Machine-learning estimates, not calculations

4H-carborundum [No. 186], Zr$_{\mathrm{i}}$ migration, +1 charge state by ML-HSE06 => migration barrier 2.26 eV
polar orthorhombic hafnium dioxide [No. 29], Na$_{\mathrm{i}}$–Ta$_{\mathrm{Hf}}$ complex by estimated HSE06 (remark: shallow levels aren't counted) => (-2/-3) CTL above the VBM 5.24 eV
zinc blende ZnS [No. 216], Si$_{\mathrm{Zn}}$–Sc$_{\mathrm{Zn}}$ complex by ML-estimated HSE06 (remark: shallow levels aren't counted) => (+1/0) CTL above the VBM 3.15 eV
antiferrodistortive strontium titanium oxide, In$_{\mathrm{Sr}}$–Al$_{\mathrm{Ti}}$ complex by estimated HSE06 (remark: shallow levels aren't counted) => (+2/0) CTL above the VBM 0.41 eV
alpha-Al2O3 [R-3c], La on Al's site next to Sn on Al's site by surrogate HSE06 (remark: shallow levels aren't counted) => (+3/+2) CTL below the CBM 8.08 eV
diamond cubic Si [Fd-3m], Sn on Si's site next to interstitial vanadium (V, which isn't a vacancy) by surrogate HSE06 (remark: shallow levels aren't counted) => (+2/+1) CTL above the VBM 0.4 eV
monoclinic zirconium oxide [No. 14], H$_{\mathrm{i}}$–As$_{\mathrm{Zr}}$ complex by ML-predicted HSE06 (remark: shallow levels aren't counted) => (+2/0) CTL above the VBM 2.88 eV
zinc-blende CdTe [F-43m], As on Te's site next to F on Te's site by ML-HSE06 (remark: shallow levels aren't counted) => (+2/0) CTL above the VBM 0.07 eV
2H-WS2 [P63/mmc], Li on W's site next to O on S's site by ML-HSE06 (remark: shallow levels aren't counted) => (0/-1) CTL above the VBM 0.2 eV
fcc aluminium [No. 225], vacancy-mediated gallium diffusion on the aluminum sublattice by estimated r²SCAN => migration barrier 0.87 eV
alpha-quartz silicon dioxide, Zr$_{\mathrm{Si}}$–Ca$_{\mathrm{Si}}$ complex by surrogate HSE06 => E$_{bind}$ (Ca$_{\mathrm{Si}}$ (q = -2) + Zr$_{\mathrm{Si}}$ (q = 0) -> (Ca$_{\mathrm{Si}}$-Zr$_{\mathrm{Si}}$) (q = -2), isolated defects minus complex) 0 eV
beta-trisilicon tetranitride, P$_{\mathrm{N}}$–La$_{\mathrm{Si}}$ complex by estimated HSE06 => E$_{bind}$ (La$_{\mathrm{Si}}$ (q = 0) + P$_{\mathrm{N}}$ (q = 0) -> (La$_{\mathrm{Si}}$-P$_{\mathrm{N}}$) (q = 0), isolated defects minus complex) 1 eV
tetragonal rutile stannic oxide, Na$_{\mathrm{Sn}}$–B$_{\mathrm{Sn}}$ complex by surrogate HSE06 => E$_{bind}$ (neutral defects, isolated defects minus complex) 1.97 eV
rock salt magnesia [No. 225], Cl$_{\mathrm{i}}$ migration, -1 charge state by estimated r²SCAN => migration barrier 1.46 eV
HfSiO4 [I41/amd], Mo migration by the interstitial mechanism, zircon-type, charge 0 by ML-estimated HSE06 => migration barrier 0.93 eV
ordered Hf$_{0.5}$Zr$_{0.5}$O$_{2}$ [No. 7], Mg$_{\mathrm{Zr}}$–F$_{\mathrm{O}}$ complex, an ordered alloy by ML-predicted HSE06 => E$_{bind}$ (F$_{\mathrm{O}}$ (q = +1) + Mg$_{\mathrm{Zr}}$ (q = -2) -> (F$_{\mathrm{O}}$-Mg$_{\mathrm{Zr}}$) (q = -1), isolated defects minus complex) 0.83 eV
rutile germanium oxide, Nb$_{\mathrm{Ge}}$–La$_{\mathrm{Ge}}$ complex by estimated HSE06 => E$_{bind}$ (n-type limit, E$_{F}$ = E$_{c}$, isolated defects minus complex) 0.66 eV
wurtzite gallium(III) nitride, La$_{\mathrm{Ga}}$–As$_{\mathrm{N}}$ complex by ML-predicted HSE06 => E$_{bind}$ (As$_{\mathrm{N}}$ (q = +1) + La$_{\mathrm{Ga}}$ (q = +1) + h⁺ -> (As$_{\mathrm{N}}$-La$_{\mathrm{Ga}}$) (q = +3), isolated defects minus complex) 0.44 eV
zinc blende indium(III) phosphide, V$_{\mathrm{In}}$–Ga$_{\mathrm{P}}$ complex by ML-predicted HSE06 => E$_{bind}$ (p-type limit, E$_{F}$ = E$_{v}$, isolated defects minus complex) 3.47 eV
wurtzite aluminium nitride, Zr$_{\mathrm{Al}}$–O$_{\mathrm{N}}$ complex by ML-HSE06 => E$_{bind}$ (O$_{\mathrm{N}}$ (q = +1) + Zr$_{\mathrm{Al}}$ (q = +1) -> (O$_{\mathrm{N}}$-Zr$_{\mathrm{Al}}$) (q = +2), isolated defects minus complex) -0.6 eV
diamond-cubic carbon [No. 227], vacancy-mediated tungsten diffusion on the carbon sublattice, +1 charge state by surrogate r²SCAN => migration barrier 8.99 eV
cubic indium sesquioxide, Sb$_{\mathrm{In}}$–S$_{\mathrm{O}}$ complex by ML-predicted HSE06 => E$_{bind}$ (S$_{\mathrm{O}}$ (q = +6) + Sb$_{\mathrm{In}}$ (q = +2) -> (S$_{\mathrm{O}}$-Sb$_{\mathrm{In}}$) (q = +8), isolated defects minus complex) -2.95 eV
zinc blende gallium(III) arsenide [No. 216], Sn$_{\mathrm{Ga}}$–As$_{\mathrm{Ga}}$ complex by ML-HSE06 => E$_{bind}$ (n-type limit, E$_{F}$ = E$_{c}$, isolated defects minus complex) 0.11 eV
indium gallium zinc oxide [No. 10], K$_{\mathrm{i}}$–Na$_{\mathrm{Ga}}$ complex, an ordered alloy by estimated HSE06 => E$_{bind}$ (n-type limit, E$_{F}$ = E$_{c}$, isolated defects minus complex) 1.07 eV